# Learned estimates of DFT results for materials that may not exist

formula & symmetry & case & functional & remark & result \\
\hline
rhombohedral Bi₂MgCs₄ & R3̄m & - & ML-r2SCAN+rVV10 & - & hole effective mass 2.25 m_e \\
trigonal CdLaPSe & P3̄m1 & - & ML-r2SCAN+rVV10 & - & electron band mass 0.56 m_e \\
monoclinic Pt₃Zn₂O₈ & C2/m & - & ML-HSE06 & - & estimated VBM–CBM gap 2.79 eV \\
Al with Ba in solid solution (550 K) & - & - & ML-r²SCAN & - & grain boundary segregation free energy -2.25 eV \\
monoclinic FeMgY₄ & C2/m & - & ML-r²SCAN & - & ħω_p 1.91 eV \\
InScN2 & Pmc21 & interstitial Sc, in the growth that favours it most & ML-r2SCAN with HSE06 band edges & further charges may be stable & midgap formation energy 3.19 eV \\
amorphous Ti₂₅.₄Si₈.₉O₅₉.₈N₅.₉ & - & - & ML-r²SCAN & a learned potential made the glass & energy of formation -2.71 eV atom⁻¹ \\
orthorhombic BeSiN₂ & Pna2₁ & H interstitial, under the most favorable growth conditions for the defect & ML-r2SCAN with HSE06 band edges & further charges may be stable & midgap formation energy 2.79 eV \\
tetragonal Mo₃Cu₅Cr₉Mg₂P₂ & I4/mmm & - & ML-GGA-PBEsol & - & shear modulus of elasticity 85 GPa \\
La2Ni4GaSb3 & P-4m2 & - & ML-r²SCAN & - & shear modulus of elasticity 46.6 GPa \\
Pd5In3 on Ga2AsP(001) & - & - & ML-r²SCAN & - & interface energy E_int 0.84 J m⁻² \\
BiYS3 & Pnma & - & ML-r²SCAN & - & high-frequency dielectric constant 8.1 \\
hexagonal PbCuEr & P6₃mc & - & ML-r²SCAN & - & E_form -0.49 eV atom⁻¹ \\
tetragonal Ag₁₂Sr & I4/mmm & - & ML-r²SCAN & - & estimated VBM–CBM gap 0.00 eV \\
orthorhombic BiScNd₂O₆ & Iba2 & - & ML-r2SCAN, quasi-harmonic to first order & - & mean linear thermal expansion coefficient at room temperature from r2SCAN 6.8 ppm/K \\
P-4m2 Ga2AsP(001) [zincblende (100)] on P-6m2 InSe(0001), fit 2 & - & - & ML-r2SCAN+rVV10 with HSE06 band edges & - & hole barrier from Ga₂AsP into InSe 1.18 eV \\
bismuth(0001) on a silver gallium selenide (101) substrate & - & - & ML-r2SCAN+rVV10 & this method failed a lab check & work of separation 0.36 J m⁻² \\
monolayer GeSe on HfTe2 & - & - & ML-r2SCAN+rVV10 & - & unrelaxed work of adhesion 0.31 J m⁻² \\
orthorhombic Ga₂ZnCa₃ & Cmmm & single Ga ↔ Ca site swap, charge: 0 & ML-r²SCAN & - & energy cost of swapping two nearby atoms 1.71 eV \\
rhombohedral Al₉Ni₃Er & R32 & - & ML-r²SCAN & - & E_form -0.58 eV atom⁻¹ \\
trigonal ZnCeLiAs₂ & P3m1 & (101̄3) face, from the bulk band edges & ML-r2SCAN+rVV10 & - & ionisation energy 3.37 eV \\
trigonal SbAsSe₄ & P3₁ & - & ML-r2SCAN+rVV10 & - & bulk elastic modulus 20.1 GPa \\
orthorhombic Cl₃Mg & Pmmn & - & ML-GGA-PBEsol & - & bulk elastic modulus 16.2 GPa \\
monoclinic MoTi₃NaS₆ & C2/c & - & ML-r2SCAN+U & - & hole effective mass 1.95 m_e \\
trigonal Hf₁₂Cs₃N₁₆ & P321 & - & ML-r²SCAN & - & intrinsic resistivity at 300 K 70 μΩ cm \\
orthorhombic HfRbF₅ & Cmce & Ba on the Rb site, under the most favorable growth conditions for the defect & ML-r2SCAN with HSE06 band edges & further charges may be stable & midgap formation energy -1.85 eV \\
niobium nitride (100) contact to 1L antimonene & - & - & ML-r2SCAN+rVV10 with HSE06 band edges & this method failed a lab check & Φ_Bn 0.53 eV \\
amorphous Si₁₉.₃Mg₁₁.₉La₄.₂Al₃.₁O₆₁.₅ & - & - & ML-r²SCAN & a learned potential made the glass & energy of formation -3.05 eV atom⁻¹ \\
hexagonal Al₃RhPm₃Ge₂ & P6̄2m & - & ML-HSE06 & 4f levels left out & estimated VBM–CBM gap 0.00 eV \\
cubic Ag₃SbS₄ & P4̄3n & - & ML-HSE06 & - & high-frequency dielectric constant 6.65 \\
Pb2ZrO6 & Pbcn & neutral O vacancy, O-rich & ML-r²SCAN & - & ΔE_f 1.86 eV \\
orthorhombic MgNi₂FeP₃O₁₂ & Imma & Mg vacancy migration, ion charge: 2, path: the easiest & ML-r2SCAN+U on a learned potential's paths & - & barrier height for migration 1.13 eV \\